ML-DFT-r2SCAN gives TiNbMn4Mg2 [P4/mmm] a G of 46.1 GPa.
ML-DFT-r2SCAN predicts that Hf4Bi3 [I-43d] has a G of 38.6 GPa.